Surrogate-model predictions

Formula & Symmetry & System & Functional & Remark & Result \\
\hline
cuprite (cuprous oxide) & - & copper-site manganese complexed with copper-site silicon & estimated hybrid DFT (HSE06) & - & association energy for Fermi level at the conduction band minimum (positive means attraction) 0.33 eV \\
WSe2 & P63/mmc & Hf migration by the interstitial mechanism, bulk 2H, charge +2 & ML-estimated hybrid DFT (HSE06) & - & migration barrier 1.7 eV \\
cubic diamond (carbon) & - & chromium interstitial defect complexed with an oxygen interstitial defect & ML-estimated hybrid DFT (HSE06) & - & association energy for Cr$_\text{i}^{0}$ + O$_\text{i}^{0}$ → (Cr$_\text{i}$-O$_\text{i}$)$^{0}$ (positive means attraction) 3.5 eV \\
3C-silicon carbide & - & bismuth–vacancy pair moving on the silicon sublattice, -2 charge state & estimated DFT (r2SCAN) & - & migration barrier 4.13 eV \\
HfSiO4 & I41/amd & Br on O's site next to C on O's site & estimated hybrid DFT (HSE06) & - & association energy for Br$_\text{O}^{-1}$ + C$_\text{O}^{-2}$ → (Br$_\text{O}$-C$_\text{O}$)$^{-3}$ (positive means attraction) 0.07 eV \\
zinc blende boron arsenide & - & manganese diffusing interstitially, +2 charge state & estimated DFT (r2SCAN) & - & migration barrier 1.95 eV \\
antiferrodistortive strontium titanate & - & titanium-site aluminum complexed with strontium-site copper & ML-estimated hybrid DFT (HSE06) & - & association energy for neutral defects (positive means attraction) 0.51 eV \\
HfZrO$_{4}$ (HZO) & Pc, No. 7 & hafnium-site tungsten complexed with a potassium interstitial defect, an ordered alloy & surrogate hybrid DFT (HSE06) & - & association energy for W$_\text{Hf}^{+2}$ + K$_\text{i}^{+1}$ → (W$_\text{Hf}$-K$_\text{i}$)$^{+3}$ (positive means attraction) 0.02 eV \\
InGaZnO$_{4}$ (IGZO) & P2/m, No. 10 & gallium-site beryllium complexed with gallium-site silicon, an ordered alloy & estimated hybrid DFT (HSE06) & shallow levels aren't counted & trap level E$_{t}$ − E$_{v}$ (+1/0) 0.49 eV \\
polar orthorhombic hafnium oxide & - & nitrogen diffusing interstitially, +5 charge state & surrogate hybrid DFT (HSE06) & - & migration barrier 1.12 eV \\
alpha-quartz germanium dioxide & - & oxygen-site chlorine complexed with a vacant oxygen site & ML-predicted hybrid DFT (HSE06) & - & association energy for neutral defects (positive means attraction) 0.54 eV \\
cubic gallium arsenide & - & gallium-site aluminum complexed with gallium-site aluminum & surrogate hybrid DFT (HSE06) & - & association energy for Al$_\text{Ga}^{0}$ + Al$_\text{Ga}^{0}$ → (Al$_\text{Ga}$-Al$_\text{Ga}$)$^{0}$ (positive means attraction) -0.04 eV \\
garnet YAG & - & palladium diffusing interstitially, +2 charge state & ML-estimated hybrid DFT (HSE06) & - & migration barrier 1 eV \\
zinc blende indium phosphide & F$\bar{4}$3m, No. 216 & indium-site nickel complexed with indium-site scandium & ML-estimated hybrid DFT (HSE06) & shallow levels aren't counted & trap level E$_{t}$ − E$_{v}$ (+1/0) 0.05 eV \\
α-quartz SiO2 & P3221 & P on Si's site next to interstitial Na & ML-hybrid DFT (HSE06) & - & association energy for neutral defects (positive means attraction) 3.72 eV \\
w-aluminum nitride & - & aluminum-site iron complexed with nitrogen-site silicon & surrogate hybrid DFT (HSE06) & - & association energy for Fe$_\text{Al}^{+1}$ + Si$_\text{N}^{+3}$ → (Fe$_\text{Al}$-Si$_\text{N}$)$^{+4}$ (positive means attraction) 1.78 eV \\
ordered zinc blende InGaAs$_{2}$ & - & tin diffusing interstitially, +4 charge state & ML-estimated DFT (r2SCAN) & - & migration barrier 1.59 eV \\
ZnSe & F-43m & Nb migration by the interstitial mechanism, zinc-blende, charge +2 & estimated DFT (r2SCAN) & - & migration barrier 1.4 eV \\
ZrO2 & P42/nmc & Zn migration by the interstitial mechanism, tetragonal, charge +2 & surrogate DFT (r2SCAN) & - & migration barrier 1.73 eV \\
α-alumina & - & aluminum-site germanium complexed with oxygen-site sulfur & estimated hybrid DFT (HSE06) & - & association energy for neutral defects (positive means attraction) 0.73 eV \\
hexagonal boron nitride & - & boron-on-nitrogen antisite defect complexed with a nickel interstitial defect & ML-hybrid DFT (HSE06) & - & association energy for neutral defects (positive means attraction) 2.71 eV \\
tungstenite (tungsten disulfide) & P6$_{3}$/mmc, No. 194 & tungsten-site titanium complexed with tungsten-site titanium & ML-hybrid DFT (HSE06) & - & association energy for Fermi level at the conduction band minimum (positive means attraction) -1.79 eV \\
wurtzite zinc oxide & - & zinc-site sodium complexed with zinc-site scandium & estimated hybrid DFT (HSE06) & - & association energy for Na$_\text{Zn}^{-1}$ + Sc$_\text{Zn}^{+1}$ → (Na$_\text{Zn}$-Sc$_\text{Zn}$)$^{0}$ (positive means attraction) 0.55 eV \\
bixbyite indium oxide & Ia$\bar{3}$, No. 206 & oxygen-site chlorine complexed with a copper interstitial defect & surrogate hybrid DFT (HSE06) & - & association energy for Fermi level at the host's own trapped hole's level (positive means attraction) -0.83 eV \\